compound, functional, remark, Schottky barrier height for electrons [eV]
MoSi2 on AlN(10-10), ML-r2SCAN with HSE06 band edges, this method failed a lab check, 2.31
interface between ZrAl3 and GaN(10-10), ML-r2SCAN with HSE06 band edges, this method failed a lab check, 0.72
interface between LaGe and InAs(001), ML-r2SCAN with HSE06 band edges, this method failed a lab check, -0.70
interface between VSb2 and AlGaAs2(001), ML-r2SCAN with HSE06 band edges, this method failed a lab check, 1.05
Hf2Cu on AlN(10-10), ML-r2SCAN with HSE06 band edges, this method failed a lab check, 2.43
interface between Hf2Pd and InGaP2(001), ML-r2SCAN with HSE06 band edges, this method failed a lab check, 0.70
interface between NbSi2 and InAlP2(001), ML-r2SCAN with HSE06 band edges, this method failed a lab check, 1.07
LaGa2 on Si(110), ML-r2SCAN with HSE06 band edges, this method failed a lab check, 0.45
interface between HfW2 and GaN(10-10), ML-r2SCAN with HSE06 band edges, this method failed a lab check, 0.70
interface between Nb3In and In2AsP(110), ML-r2SCAN with HSE06 band edges, this method failed a lab check, -0.07
TiRu on O-terminated diamond(111), ML-r2SCAN with HSE06 band edges, this method failed a lab check, 3.62
interface between Ti3AlC2 and Ga2AsSb(110), ML-r2SCAN with HSE06 band edges, this method failed a lab check, 0.00
interface between YNi3 and ZnTe(110), ML-r2SCAN with HSE06 band edges, this method failed a lab check, 0.72
interface between TiCr2 and diamond(110), ML-r2SCAN with HSE06 band edges, this method failed a lab check, 4.22
interface between VIr and ZnO(10-10), ML-r2SCAN with HSE06 band edges, this method failed a lab check, -0.11
interface between TaRu and AlGaAs2(110), ML-r2SCAN with HSE06 band edges, this method failed a lab check, 0.85
interface between PdSn and GaN(10-10), ML-r2SCAN with HSE06 band edges, this method failed a lab check, 1.27
interface between ZrNi2Ga and Ga2AsSb(001), ML-r2SCAN with HSE06 band edges, this method failed a lab check, -0.02
Cr3Ga on Ge(110), ML-r2SCAN with HSE06 band edges, this method failed a lab check, 0.50
LaGe on Ge(001), ML-r2SCAN with HSE06 band edges, this method failed a lab check, 0.40
interface between WGe2 and 3C-SiC(001), ML-r2SCAN with HSE06 band edges, this method failed a lab check, 0.48
interface between YH2 and AlGaN2(0001), ML-r2SCAN with HSE06 band edges, this method failed a lab check, 0.80
interface between Pd and c-BN(110), ML-r2SCAN with HSE06 band edges, this method failed a lab check, 3.10
Pt5Ga3 on CdZnTe2(001), ML-r2SCAN with HSE06 band edges, this method failed a lab check, 0.70
interface between YIr and H-terminated diamond(110), ML-r2SCAN with HSE06 band edges, this method failed a lab check, 4.09
interface between PdCu and AlGaN2(10-10), ML-r2SCAN with HSE06 band edges, this method failed a lab check, 2.31
ScGa3 on InP(110), ML-r2SCAN with HSE06 band edges, this method failed a lab check, 0.17
interface between NbRh3 and GaAs(110), ML-r2SCAN with HSE06 band edges, this method failed a lab check, 0.58
interface between Rh2Sb and ZnTe(001), ML-r2SCAN with HSE06 band edges, this method failed a lab check, 1.41
Ti4P3 on SiGe(110), ML-r2SCAN with HSE06 band edges, this method failed a lab check, 0.60
interface between YNi and O-terminated diamond(001), ML-r2SCAN with HSE06 band edges, this method failed a lab check, 3.97
interface between MoIr3 and AlGaN2(10-10), ML-r2SCAN with HSE06 band edges, this method failed a lab check, 2.13